Values estimated by a neural network for known or invented materials:

Q: What does ML-r2SCAN+rVV10 with HSE06 band edges give for a Mn_Hg center in mercury zinc selenide HgZnSe2 (space group P-4m2) (Δμ at the growth limit of lowest defect ΔHf) (remark: further charges may be stable)?
A: The formation energy with Fermi level at valence band top (charge +1) is 0.04 eV.

Q: What does ML-r2SCAN with HSE06 band edges give for a Co_Al center in calcium aluminum sulfide CaAl4S7 (space group Pmn21) (Δμ at the growth limit of lowest defect ΔHf) (remark: further charges may be stable)?
A: The formation energy with Fermi level at valence band top (charge +1) is 0.50 eV.

Q: What does ML-r2SCAN+rVV10 with HSE06 band edges give for Ba on Rb's site in RbYS2 (space group R-3m) (in the growth that favours it most) (remark: further charges may be stable)?
A: The formation energy with Fermi level at valence band top (charge +1) is -2.51 eV.

Q: What does ML-r2SCAN with HSE06 band edges give for a V_Li center in potassium lithium molybdenum oxide K5Li3Mo4O16 (space group P1) (Δμ at the growth limit of lowest defect ΔHf) (remark: further charges may be stable)?
A: The formation energy with Fermi level at valence band top (charge +1) is 1.28 eV.

Q: What does ML-r2SCAN with HSE06 band edges give for B on Si's site in SiMo2O8 (space group C2/c) (in the growth that favours it most) (remark: further charges may be stable)?
A: The formation energy with Fermi level at valence band top (charge +1) is 1.13 eV.

Task: estimate the ML-r2SCAN+rVV10 with HSE06 band edges result for an Ag_Cd center in magnesium cadmium telluride MgCd3Te4 (space group I-42m) (Δμ at the growth limit of lowest defect ΔHf) (remark: further charges may be stable).
Answer: formation energy with Fermi level at valence band top (charge +1) 1.09 eV

Q: What does ML-r2SCAN with HSE06 band edges give for a Si_N center in barium vanadium nitride Ba2VN3 (space group Cmce) (Δμ at the growth limit of lowest defect ΔHf) (remark: further charges may be stable)?
A: The formation energy with Fermi level at valence band top (charge +1) is 1.94 eV.

Task: estimate the ML-r2SCAN with HSE06 band edges result for a S_Cu center in yttrium copper hafnium sulfide YCuHfS4 (space group Imma) (Δμ at the growth limit of lowest defect ΔHf) (remark: further charges may be stable).
Answer: formation energy with Fermi level at valence band top (charge +1) 1.15 eV

Q: What does ML-r2SCAN with HSE06 band edges give for a B_C center in ScAlCO (space group P63mc) (Δμ at the growth limit of lowest defect ΔHf) (remark: further charges may be stable)?
A: The formation energy with Fermi level at valence band top (charge +1) is 1.83 eV.

Task: estimate the ML-r2SCAN with HSE06 band edges result for Cl on O's site in ZnSb2O6 (space group P42/mnm) (in the growth that favours it most) (remark: further charges may be stable).
Answer: formation energy with Fermi level at valence band top (charge +1) 0.08 eV

Task: estimate the ML-r2SCAN+rVV10 with HSE06 band edges result for Br on O's site in Ra(OH)Br (space group Pnma) (in the growth that favours it most) (remark: further charges may be stable).
Answer: formation energy with Fermi level at valence band top (charge +1) -0.41 eV

Q: What does ML-r2SCAN with HSE06 band edges give for Zn on Y's site in BiYO3 (space group Pna21) (in the growth that favours it most) (remark: further charges may be stable)?
A: The formation energy with Fermi level at valence band top (charge +1) is 1.07 eV.

Task: estimate the ML-r2SCAN+rVV10 with HSE06 band edges result for a Cd_Se center in magnesium cadmium selenide Mg2CdSe3 (space group Cc) (Δμ at the growth limit of lowest defect ΔHf) (remark: further charges may be stable).
Answer: formation energy with Fermi level at valence band top (charge +1) 1.33 eV

Task: estimate the ML-r2SCAN+rVV10 with HSE06 band edges result for a Ga_Bi center in bismuth sulphide (space group C2/m) (Δμ at the growth limit of lowest defect ΔHf) (remark: further charges may be stable).
Answer: formation energy with Fermi level at valence band top (charge +1) 0.50 eV

Q: What does ML-r2SCAN with HSE06 band edges give for a H_i center in cubic potassium calcium trifluoride (Δμ at the growth limit of lowest defect ΔHf) (remark: further charges may be stable)?
A: The formation energy with Fermi level at valence band top (charge +1) is -3.07 eV.

Task: estimate the ML-r2SCAN+rVV10 with HSE06 band edges result for Mn on Au's site in SbAuZnSiTe4 (space group I-4) (in the growth that favours it most) (remark: further charges may be stable).
Answer: formation energy with Fermi level at valence band top (charge +1) 0.10 eV

Q: What does ML-r2SCAN with HSE06 band edges give for a Br_S center in dirhodium trisulfide (space group Pnma) (Δμ at the growth limit of lowest defect ΔHf) (remark: further charges may be stable)?
A: The formation energy with Fermi level at valence band top (charge +1) is 0.84 eV.

Task: estimate the ML-r2SCAN+rVV10 with HSE06 band edges result for a Nb_Zr center in zirconium nitride bromide (space group R-3m) (Δμ at the growth limit of lowest defect ΔHf) (remark: further charges may be stable).
Answer: formation energy with Fermi level at valence band top (charge +1) -1.16 eV

Task: estimate the ML-r2SCAN+rVV10 with HSE06 band edges result for a Zn_i center in barium magnesium phosphide BaMg2P2 (space group P-3m1) (Δμ at the growth limit of lowest defect ΔHf) (remark: further charges may be stable).
Answer: formation energy with Fermi level at valence band top (charge +1) 0.83 eV

Q: What does ML-r2SCAN+rVV10 with HSE06 band edges give for P on S's site in KCuS (space group Pnma) (in the growth that favours it most) (remark: further charges may be stable)?
A: The formation energy with Fermi level at valence band top (charge +1) is 1.52 eV.

Q: What does ML-r2SCAN+rVV10 with HSE06 band edges give for a F_Se center in Cd4TeSe3 (space group Pmm2) (Δμ at the growth limit of lowest defect ΔHf) (remark: further charges may be stable)?
A: The formation energy with Fermi level at valence band top (charge +1) is 0.22 eV.

Q: What does ML-r2SCAN with HSE06 band edges give for a H_i center in LaZnAsO (space group P4/nmm) (Δμ at the growth limit of lowest defect ΔHf) (remark: further charges may be stable)?
A: The formation energy with Fermi level at valence band top (charge +1) is 1.07 eV.

Q: What does ML-r2SCAN with HSE06 band edges give for a Be_Er center in Ba6SrGe(ErO3)6 (space group R-3) (Δμ at the growth limit of lowest defect ΔHf) (remark: further charges may be stable)?
A: The formation energy with Fermi level at valence band top (charge +1) is 1.23 eV.

Q: What does ML-r2SCAN with HSE06 band edges give for a W_V center in copper vanadium sulfide Cu3VS4 (space group P-43m) (Δμ at the growth limit of lowest defect ΔHf) (remark: further charges may be stable)?
A: The formation energy with Fermi level at valence band top (charge +1) is -0.55 eV.

Q: What does ML-r2SCAN with HSE06 band edges give for a Mg_Y center in barium yttrium oxide Ba3Y2O6 (space group I4/mmm) (Δμ at the growth limit of lowest defect ΔHf) (remark: further charges may be stable)?
A: The formation energy with Fermi level at valence band top (charge +1) is 0.42 eV.

Task: estimate the ML-r2SCAN with HSE06 band edges result for a P_Si center in Li2ZnSiS4 (space group I-42m) (Δμ at the growth limit of lowest defect ΔHf) (remark: further charges may be stable).
Answer: formation energy with Fermi level at valence band top (charge +1) -1.33 eV

Q: What does ML-r2SCAN with HSE06 band edges give for a Se_i center in sodium uranium selenide Na5USe5 (space group C2/m) (Δμ at the growth limit of lowest defect ΔHf) (remark: further charges may be stable)?
A: The formation energy with Fermi level at valence band top (charge +1) is 0.50 eV.

Task: estimate the ML-r2SCAN+rVV10 with HSE06 band edges result for Se on Te's site in Cd3Te2Se (space group Cc) (in the growth that favours it most) (remark: further charges may be stable).
Answer: formation energy with Fermi level at valence band top (charge +1) 0.51 eV

Q: What does ML-r2SCAN+rVV10 with HSE06 band edges give for Br on S's site in CuSbP2S6 (space group P-1) (in the growth that favours it most) (remark: further charges may be stable)?
A: The formation energy with Fermi level at valence band top (charge +1) is 0.06 eV.

Q: What does ML-r2SCAN+rVV10 with HSE06 band edges give for a H_i center in cadmium aluminum telluride CdAl2Te4 (space group I-4) (Δμ at the growth limit of lowest defect ΔHf) (remark: further charges may be stable)?
A: The formation energy with Fermi level at valence band top (charge +1) is 0.58 eV.

Q: What does ML-r2SCAN with HSE06 band edges give for a N_i center in C16H14IN5 (space group P21) (Δμ at the growth limit of lowest defect ΔHf) (remark: further charges may be stable)?
A: The formation energy with Fermi level at valence band top (charge +1) is 2.07 eV.

Q: What does ML-r2SCAN with HSE06 band edges give for Au on Te's site in OsTe2 (space group Pnnm) (in the growth that favours it most) (remark: further charges may be stable)?
A: The formation energy with Fermi level at valence band top (charge +1) is 2.32 eV.